ML estimates (not calculations)

According to ML-r2SCAN with HSE06 band edges, a vacant hydrogen site in triclinic Sc(PoO3)(OH) (P-1, #2) (remark: further charges may be stable) has a (0/+1) defect level above the top of the valence band of 0.87 eV.

According to ML-r2SCAN, an orthorhombic YThCo3(100) slab (Immm, #71) has a surface energy σ of 1.39 J/m².

According to ML-r2SCAN+rVV10, trigonal Tl3Bi2Cl9 (P321, #150) has an effective mass of a hole (m*_h) of 1.28 m₀.

At the ML-r2SCAN+rVV10 level, melt-quenched amorphous Te-La-O (cation ratio Te:La = 58:42) (remark: a learned potential made the glass) shows an energy of formation ΔE_f of -2.18 eV per atom.

According to ML-HSE06, monoclinic FeAuAs6 (C2/m, #12) has a predicted band gap of 0.00 eV.

At the ML model of a dielectric-dependent hybrid + SOC level, the interface of NaSb0.75Ta0.25O3 with NaSbO3 on a (001) NdGaO3 substrate (remark: this method failed a lab check) shows a valence band offset (NaTa0.25Sb0.75O3 relative to NaSbO3) of 0.10 eV.

At the ML-r2SCAN with HSE06 band edges level, Pt7Cu on InGaAs2(001) (remark: this method failed a lab check) shows an n-type Schottky barrier height of 0.04 eV.

At the ML-r2SCAN level, Al2O3 with an Ir3Ta metal gate (remark: a learned potential made the glass) shows a work of adhesion W_ad for rigid separation of 2.04 J/m².